Formula; Space group; Method; Incompressibility [GPa]
PdZn17HgTe18; Pmn21; ML-r2SCAN meta-GGA; 50